Predictions of a model fitted to DFT for real and hypothetical materials.

Formula & Symmetry & System & Method & Heat-capacity-weighted anharmonic phonon linewidth as a percentage of frequency \\
\hline
SrRhPtO6 & P21/c & at 300 K & ML-r2SCAN & 1.3 \\